Machine-learning estimates, not calculations

surrogate r²SCAN+rVV10 predicts that a SmRh(100) (Pm-3m)/Cu$_{3}$NbSe$_{4}$(100) (P-43m) junction (remark: this method failed a lab check: work of separation) has a work per unit area to separate the interface into two free surfaces of 2.1 J m-2.

surrogate r²SCAN+rVV10 gives a BaF$_{2}$(111) (Fm-3m)/ZnTiO$_{3}$(0001) (R-3) junction a work per unit area to separate the interface into two free surfaces of 0.69 J m-2.